Machine-learning estimates, not calculations

h-boron nitride, manganese–lithium defect pair (Mn<sub>B</sub>–Li<sub>i</sub>)
functional: ML-predicted hybrid DFT (HSE06)
remark: shallow levels aren't counted
(0/+1) charge transition level above the VBM: 1.9 eV